Machine-learning estimates, not calculations

According to ML-r²SCAN+rVV10, GaSb(100)/MgSiAs2(101) has an ideal work of separation of 1.1 J/m2. At the ML-r²SCAN+rVV10 level, La(111) on Mg-ended KMgF3(001) (cubic perovskite structure) (remark: this method failed a lab check: a work of adhesion's change between two substrates) shows an ideal work of separation of 0.6 J/m2. At the ML-r²SCAN+rVV10 level, TiAl(101)/LaPd3(100) shows an ideal work of separation of 3.9 J/m2. According to ML-r²SCAN+rVV10, SrNbO3(101)/Ta2AlC(0001) has an ideal work of separation of 3.3 J/m2. At the ML-r²SCAN+rVV10 level, TiGe2(001)/GeS(100) (remark: this method failed a lab check: work of separation) shows an ideal work of separation of 0.8 J/m2. At the ML-r²SCAN+rVV10 level, NbGa3(101)/SnO2(101) (remark: this method failed a lab check: work of separation) shows an ideal work of separation of 2.2 J/m2. At the ML-r²SCAN+rVV10 level, Ca3WO6(010)/CdTe(110) shows an ideal work of separation of 0.5 J/m2. According to ML-r²SCAN+rVV10, VN(100)/Bi2Ru2O7(100) has an ideal work of separation of 1.4 J/m2. According to ML-r²SCAN+rVV10, ZrB2(10-11)/TaNi2(110) has an ideal work of separation of 4.3 J/m2. According to ML-r²SCAN+rVV10, TaAs2(20-1)/MgGeN2(100) (remark: this method failed a lab check: work of separation) has an ideal work of separation of 1.5 J/m2. At the ML-r²SCAN+rVV10 level, Ho(0001)/Ti2O3(11-20) shows an ideal work of separation of 2.7 J/m2. At the ML-r²SCAN+rVV10 level, NiSb2(010)/CuGaS2(101) (remark: this method failed a lab check: work of separation) shows an ideal work of separation of 0.7 J/m2. At the ML-r²SCAN+rVV10 level, OsB2(210) covered by Ce(111) (remark: this method has passed no lab check, and failed one on pairs that react) shows an ideal work of separation of 3.8 J/m2. According to ML-r²SCAN+rVV10, NiAs(10-10)/VH2(111) has an ideal work of separation of 1.5 J/m2. At the ML-r²SCAN+rVV10 level, tetragonal MoO2(101)/cubic La(111) shows an ideal work of separation of 3 J/m2. According to ML-r²SCAN+rVV10, HfB2(0001)/Zr5Al3C(0001) has an ideal work of separation of 5.4 J/m2.